Surrogate-model predictions

Formula & Symmetry & Case & Method & Remark & Result \\
\hline
HfZrO4 & Pc & nearest-neighbor pair of a vacancy on the zirconium site and nitrogen replacing an oxygen atom, an ordered alloy & ML-HSE06 & - & complex binding energy for total charge -5 -0.67 eV \\
4H-SiC & P63mc & one Bi atom in place of a host C atom paired with O at a site normally held by Si at nearest-neighbour distance & ML-estimated HSE06 & shallow levels aren't counted & energy of the +3/+2 transition above the valence band top 0.03 eV \\
zinc-blende AlAs & - & 0 state of interstitially diffusing B & ML-predicted HSE06 & - & migration enthalpy 0.81 eV \\
α-GaN & - & Fe_Ga-Cl_i complex & ML-estimated HSE06 & - & binding energy (attraction positive) for Fe_Ga(0) + Cl_i(0) → Fe_Ga–Cl_i(0) 1.02 eV \\